Approximate values from a learned model for real and hypothetical materials (not first-principles results).

- SbPF6 (space group Fm-3m): ML-r²SCAN estimated direct gap Eg,dir with spin-orbit coupling included 3.9 eV
- Ti2Mo3V intermetallic (space group R-3m, No. 166): ML-r²SCAN θCW 50 K
- HfOS (space group P213, No. 198), interstitial O (O_i), defect formation energy minimized over growth conditions: ML-r2SCAN with HSE06 band edges (remark: further charges may be stable) ΔEf(q = 0) with the Fermi energy at the VBM 2.9 eV
- silver bismuth ruthenium oxide AgBi2RuO6 (space group R3, No. 146), at T = 300 K: ML-r²SCAN median group speed of heat-conducting phonon modes 1.7 km s⁻¹